Surrogate-model predictions

According to ML-estimated HSE06, Sn on Ge's site next to interstitial Cu in SiGe, ordered as zinc blende (the real alloy is random) has a binding energy when E_F lies at the valence band's top of 0.11 eV. According to surrogate HSE06, a lanthanum atom occupying a hafnium site next to sodium on the hafnium site in baddeleyite-type HfO2 has a pair binding energy at total charge 0 of 0.99 eV. According to ML-estimated HSE06, Be on In's site next to Zr on In's site in bixbyite In2O3 [Ia-3] has a pair binding energy at total charge +1 of 0.2 eV. According to estimated HSE06, Ga on Zr's site next to W on Zr's site in monoclinic ZrO2 has a binding energy (positive if they attract) (Ga_Zr(-1) + W_Zr(0) → Ga_Zr–W_Zr(-1)) of 0.15 eV. At the ML-HSE06 level, the Fe_In-Be_i complex in zinc-blende InP [F-43m] shows a complex binding energy for total charge +1 of 1.21 eV. According to ML-estimated HSE06, Mg at a site normally held by Ga as a nearest neighbour of one C atom in place of a host Ga atom in zinc-blende GaP has a binding energy for all-neutral constituents of 2.23 eV. According to ML-HSE06, a substitutional carbon impurity at the boron site complexed with the vanadium interstitial in h-boron nitride has a binding energy Eb ((C(B)–vanadium(i))[-] from C(B)[0] + vanadium(i)[-], energy cost of separating the pair) of 2.04 eV. At the ML-predicted HSE06 level, an interstitial Si atom with one C atom in place of a host O atom as its nearest neighbour in low quartz (SiO2) shows a binding energy with the Fermi level at mid-gap of 4.97 eV. At the ML-estimated HSE06 level, Li substituting for Al as a nearest neighbour of the Ti_Al substitutional defect in θ-Al2O3 shows a neutral binding energy of 3.36 eV. At the surrogate HSE06 level, substitutional Si on the La sublattice next to substitutional Si on the La sublattice in hexagonal La2O3 [P-3m1] shows a binding energy (positive if they attract) (Si_La(-1) + Si_La(+1) → Si_La–Si_La(0)) of 0.74 eV. According to estimated HSE06, the 1NN complex of an extra Cr atom between lattice sites with In on the Ti sublattice in rutile TiO2 has a binding energy for In_Ti(-1) + Cr_i(+1) → In_Ti–Cr_i(0) of 0.21 eV. According to ML-HSE06, Y substituting for Al in the first coordination shell of S at a site normally held by N in wurtzite AlN [P63mc] has a binding energy (positive if they attract) (between neutral defects) of 0.17 eV. According to surrogate HSE06, an interstitial Li atom in the first coordination shell of the Fe interstitial in diamond-cubic Ge [Fd-3m] has a binding energy (positive if they attract) (Fe_i(+1) + Li_i(+1) → Fe_i–Li_i(+2)) of -0.11 eV. At the ML-HSE06 level, the P_C-Ru_C pair in C [Fd-3m] shows a reaction energy gain for P_C(+1) + Ru_C(0) → P_C–Ru_C(+1) of -0.15 eV. According to estimated HSE06, the P_Hf-Zn_Hf complex in HfZrO4 [Pc] (an ordered alloy) has an energy gain upon P_Hf(+1) + Zn_Hf(+1) → P_Hf–Zn_Hf(+2) of 0.8 eV. At the ML-HSE06 level, a complex of a Mg atom occupying a Ga site and Si substituting for O in monoclinic Ga2O3 shows a binding energy of the pair in charge state -2 of -0.81 eV. At the estimated HSE06 level, an extra N atom between lattice sites directly beside Au at a site normally held by C in 4H-SiC shows a binding energy associated with Au_C(-1) + N_i(0) → Au_C–N_i(-1) of 1.3 eV. At the ML-estimated HSE06 level, the Ge_B-Si_B pair in cubic BAs [F-43m] shows a binding energy (positive if they attract) (Ge_B(+1) + Si_B(+1) + e⁻ → Ge_B–Si_B(+1)) of -0.37 eV. At the ML-estimated HSE06 level, the first-neighbour pair formed by one I atom in place of a host O atom and the Ni_i defect in cuprite Cu2O shows a pair binding energy (I_O(+1) + Ni_i(0) → I_O–Ni_i(+1)) of 0.31 eV. According to ML-HSE06, Ge on Ga's site next to Mn on Ga's site in wurtzite GaN has a fixed-charge binding energy for Ge_Ga(+1) + Mn_Ga(0) → Ge_Ga–Mn_Ga(+1) of 0.09 eV. At the ML-estimated HSE06 level, the Sb_Mg-Sc_Mg pair in B1 MgO shows an energy released by the reaction Sb_Mg(+3) + Sc_Mg(+1) → Sb_Mg–Sc_Mg(+4) of -1.31 eV. At the estimated HSE06 level, interstitial Na next to interstitial vanadium (V, which isn't a vacancy) in diamond cubic Si [Fd-3m] shows a binding energy (positive if they attract) (between neutral defects) of 0.57 eV. At the surrogate HSE06 level, W on Si's site next to a vacancy of Si in hafnon (HfSiO4) shows a complex binding energy for total charge -2 of 2.89 eV. According to ML-predicted HSE06, C on Ge's site next to N on O's site in rutile GeO2 has a charge-neutral pair binding energy of 0.66 eV.